Values estimated by a neural network for materials that may not exist.

crystal & functional & remark & result \\
\hline
amorphous ZrAgTeSe (atomic ratio Zr:Ag:Te:Se = 35:20:28:17) & ML-r2SCAN & a learned potential made the glass & static dielectric constant 22.2 \\
PtTc on top of amorphous hafnium oxide, with 7 interfacial O atoms per nm² & ML-r2SCAN & a learned potential made the glass; this method failed a lab check & eWF 5.69 eV \\
zinc(0001)–aluminum fluoride (11$\bar{2}$0) interface & ML-r²SCAN+rVV10 with HSE06 band edges & - & Φ$_{Bn}$ 1.31 eV \\
amorphous Mg–Al–Si–O (26.9 at.% Mg, 15.2 at.% Al, 2.7 at.% Si and 55.2 at.% O) & ML-r2SCAN & a learned potential made the glass & formation energy E$_f$ -2.93 eV/atom \\